compound; symmetry; system; theory; remark; result
glassy SiYOx (Si:Y = 50:50); -; -; ML-r2SCAN+rVV10; a learned potential made the glass; formation energy per atom (E_form) -3.4 eV atom⁻¹
Zr₂SiC; P6₃/mmc; (10-10) facet; ML-BEEF-vdW, on RPBE's structures; -; adsorption energy ΔE_H calculated with the BEEF-vdW functional -0.4 eV
Ag3P7; P212121; Ge on P's site; ML-DD-RSH-CAM; further charges may be stable; acceptor ionization energy (0/−) 0.1 eV
AlSb(100) [F-43m] covered by VIr₃(100) [Pm-3m]; -; -; ML-r2SCAN+rVV10; this method failed a lab check; work per unit area to separate the interface into two free surfaces 3.8 J/m2
Sr-doped Ti at 800 K; -; -; ML-r²SCAN; -; Gibbs free energy of grain boundary segregation -0.5 eV
Re(0001) bonded to Al₂SiO₅(101) (andalusite type); -; -; ML-r2SCAN+rVV10 with HSE06 band edges; -; electron barrier height 2.8 eV
junction between GaSb and InGaSb (In content 37.5%), pseudomorphic on AlAs₀.₆₈₇₅Sb₀.₃₁₂₅(001); -; -; ML-HSE06 + SOC; this method failed a lab check; valence-band edge of the first layer above that of the second layer -0.1 eV
ZrS₃ monolayer/NbSe₂; -; -; ML-r2SCAN+rVV10; -; work of separation without relaxation 0.3 J/m2
Sc₃Co₄In₄; I-43m; (110) facet; ML-r²SCAN; -; electron work function 3.9 eV
Lu₃ONSe₂; C2/m; (001) facet, from the bulk band edges; ML-r²SCAN; -; valence band maximum below the vacuum level 5.8 eV
Ni2Ag2SeSF2; P4mm; -; ML-r²SCAN; -; bulk modulus B 82 GPa
PbHfO3/CaTiO3 on Sr0.5Pb0.5HfO3(001); -; -; an ML model of a dielectric-dependent hybrid + SOC; this method failed a lab check; conduction-band edge of the second layer above that of the first layer -0.6 eV
SrCuO₂; P6/mmm; (30-31) facet, from the bulk band edges; ML-r2SCAN+U; -; valence band maximum below the vacuum level 4.1 eV
amorphous Ga₀.₈Ti₀.₂O₁.₁₆N₀.₂₉ gate dielectric on Si₃Ge; -; -; ML-r2SCAN with hybrid band edges; "a learned potential made the glass; this method failed a lab check"; CBO (insulator minus the semiconductor) 0.2 eV
Ca₂Pd₄GaSb₃; P-4m2; -; ML-r²SCAN; -; free-carrier plasma frequency 4.7 eV
Al(001) bonded to C-terminated W₂C(110) (ζ-Fe2N type); -; -; ML-r2SCAN+rVV10; this method failed a lab check; reversible work per unit area to separate the interface into two free surfaces 2.6 J/m2
C₄H₅BrN₂S; Pca2₁; N antisite on the S site; ML-HSE; further charges may be stable; (+/0) charge transition level above the VBM 0.3 eV
Pd₂Ge deposited on ZnO(000-1); -; -; ML-r²SCAN; -; specific interfacial energy 1.5 J/m2
Be₄HfN₄; I4/m; -; ML-r²SCAN; -; shear modulus of elasticity 142 GPa
glassy GeZnInOx (Ge:Zn:In = 64:18:18); -; -; ML-r2SCAN+rVV10; a learned potential made the glass; formation energy per atom (E_form) -1.7 eV atom⁻¹
glassy TiAlHfOx (Ti:Al:Hf = 70:19:11); -; -; ML-r2SCAN with HSE06's shift; "a learned potential made the glass; this method failed a lab check"; predicted optical band gap (Tauc) 4.1 eV
NaMn9Fe5O20; P-31m; -; ML-r2SCAN+U; -; hole mass 4 m0
H12C8S4N9O3F3; P21/c; -; ML-r2SCAN+rVV10; -; heat of formation -0.4 eV atom⁻¹
C₁₀H₈ClNO₂; P-1; -; ML-r2SCAN+rVV10; -; shear modulus of elasticity 6 GPa